Estimates, from a fitted model

# ML-estimated static dielectric constant; ML-estimated band gap [electron volts]
SrZrSi3O9: 8.0 6.59
FeH3: 18.6 2.78
Cu3Ca3Si4CO16: 7.9 3.26
hexagonal Al0.73In0.27N (P63mc, hexagonal): 9.8 3.83
Ba0.3Ca0.7MnO3: 37.4 1.86
CoSc2Se4: 16.4 1.12
La3ScSe6: 22.7 1.14
CrVO3: 14.6 1.49
ReK5O6: 9.4 2.54
Co5Ta2.94Sb1.06O15: 18.1 2.72
CuTlI2Cl: 13.0 1.46
Sn2PCl0.6Br0.4O4: 17.0 3.50
ZnCoO3 (P63cm): 13.6 1.32
Al0.91B0.09N: 9.7 5.86
TiMgTb2O6: 23.1 3.76
Bi2Te2.99Se0.01: 122 0.17